A fitted model's guesses for real and hypothetical materials:

When the Ti self-interstitial in RaTi4O9 (Pmmn) is calculated with ML-HSE (remark: further charges may be stable), the (1+/0) donor level above the valence band is 4.14 eV. We ran ML-HSE on F replacing O in NiMg4O5 (I-4m2) (remark: further charges may be stable) and found that its (1+/0) donor level above the valence band is 4.18 eV.